Machine-learning estimates for possibly hypothetical materials (not first-principles results).

compound; space group; system; theory; ionization potential [eV]
BaZnO2; Pnma; (101) surface, from the bulk band edges; ML-r2SCAN+rVV10; 4.05
H4Hf3O4; C2/m, monoclinic; (20-1) surface plane, from the bulk band edges; ML-DFT (r2SCAN); 5.56
In5S12Y3; C2/m, monoclinic; (20-1) surface plane, from the bulk band edges; ML-DFT (r2SCAN); 6.64
BaCu2Te2; P-3m1; (11-20) surface, from the bulk band edges; ML-DFT (r2SCAN); 3.74